In place of calculations or measurements, all entries below give a machine-learned model's estimate of what the named method would yield. Some random noise has been added.

Going by surrogate r2SCAN, the interfacial work of separation (both surfaces relaxed, impurity retained by the one that binds it more strongly) for a film of NiAl(110) on fluorite-type CoSi2(110) with Cl at 9.2 atoms per nm² at the interface (remark: not checked against measurements) should be 0.23 J/m².
For Mn at an interstitial site in the first coordination shell of F at a site normally held by Ge in Ge (Fd-3m), surrogate HSE06 gives the neutral-state binding energy as 2.16 eV.
For the Sb-on-Ge substitution where TaSi2 meets Ge(111) (remark: an idealized interface), the best-site segregation energy expected from surrogate r2SCAN is -1.23 eV.
Modelling Ru(0001) deposited over C at a coverage of 0.29 ML on ε-TaN-type TaN(11-20) (remark: this method has passed no lab check, and failed one on pairs that react) with surrogate r2SCAN+rVV10, one finds that the relaxed work of separation (cost per unit area of detaching the film, with the impurity on the more favourable face) is about 2.17 J/m2.
For reference, the surrogate r2SCAN segregation energy for substitutional As at the interface of Be on Si(110) (remark: an idealized interface) is -0.9 eV.
The surrogate HSE06 functional places the incremental interstitial binding energy for interstitial Ni held at the AsV cluster in Ge (remark: all defects neutral) at 3.4 eV.
As for the first-neighbour pair formed by one Be atom in place of a host Si atom and the Ni-on-Ge substitution in SiGe (F-43m) (remark: all defects neutral), the pair binding energy with surrogate HSE06 comes out at -0.16 eV.
Going by surrogate HSE06, the defect-defect binding energy for fluorite CeO2 with a vacant O site sitting right next to a vacant O site (remark: all defects neutral) should be 0.0 eV.
Within the surrogate r2SCAN approximation, the segregation energy (energy change on moving the dopant from inside the semiconductor to its most stable interface site) for substitutional Mg on the Si site at the buried interface of amorphous La0.8Si0.2O1.6-covered Si(001) (remark: an idealized interface; a learned potential made the glass) takes the value about -2.3 eV.
With the surrogate r2SCAN+rVV10 functional, the work of adhesion (energy per area to part the interface into relaxed surfaces, leaving the impurity where the energy is lower) for an interface holding 4.9e14 atoms/cm² of N between Zr(0001) and Ti-ended TiB2(0001) (aluminium diboride structure) (remark: this method has passed no lab check, and failed one on pairs that react) works out to about 4.7 J/m².
